Provenance: each value below was estimated by a machine-learned model emulating the named method, and none was calculated or measured. Some random noise has been added.

Evaluating the E$_{b}$ (neutral defects, positive means attraction) for Bi on a lattice site complexed with vanadium on a lattice site in diamond cubic elemental silicon (Fd-3m, no. 227) with estimated HSE06 gives 1.4 eV.
Going by estimated r²SCAN, the best-site segregation energy for interstitial Ti at the interface of a-In$_{0.9}$P$_{0.1}$O$_{1.6}$ on Si(001) (remark: an idealized interface; a learned potential made the glass) should be -1.9 eV.
For reference, the estimated r²SCAN energy of segregation (dopant at the optimal interface site minus dopant in the semiconductor) for the Ta_i defect placed at the Ir$_{2}$Si-on-Ge(110) interface (remark: an idealized interface) is -3.98 eV.
According to estimated r²SCAN, the best-site segregation energy (interface minus semiconductor interior) for a single F interstitial in the interfacial region of a-Sc$_{0.6}$La$_{0.4}$O$_{1.5}$/Si(001) (remark: an idealized interface; a learned potential made the glass) equals about -1.9 eV.
In estimated r²SCAN, the segregation energy associated with the YPb$_{2}$ (relaxed from COD 1523371)/Si(001) heterointerface hosting one Mn atom in an interstitial position (remark: an idealized interface) is -1.9 eV.
Using estimated r²SCAN, we find that the relaxed work of separation (cost per unit area of detaching the film, with the impurity on the more favourable face) for a layer of Bi(0001) on a substrate of ThO$_{2}$(111) (fluorite structure) with Cl at a dose of 1.1e15 cm^-2 sandwiched between them (remark: not checked against measurements) is about 0.3 J m⁻².
Method: estimated HSE06; property: binding energy (neutral pair from neutral constituents, energy cost of separating the pair); structure: an As_O-Ag_i pair in wurtzite ZnO (P63mc); value: 2.3 eV.
Estimated relaxed separation energy per unit area for the V(110)/La$_{2}$SiO$_{5}$($\bar{1}$01) (X1 oxyorthosilicate structure) interface with 0.25 ML of Cl (remark: this method failed a lab check: a work of adhesion's change between two substrates) (estimated r2SCAN+rVV10): 0.9 J m⁻².
Modelling a pair made of the carbon interstitial and sulfur at a substitutional site (Cᵢ–S_Si) in Si with estimated HSE06, one finds that the binding energy (positive if they attract) (between neutral defects) is about 1.9 eV.
For the Eb (energy cost of separating the pair) for neutral pair from neutral constituents for Ag on Sr's site next to interstitial Na in tetragonal SrTiO3 (I4/mcm), the estimated HSE06 value is 4.34 eV.
With the estimated r²SCAN functional, the best-site segregation energy for a single Al interstitial at the interface between LaRh$_{3}$ and Ge(001) (remark: an idealized interface) works out to -2.61 eV.
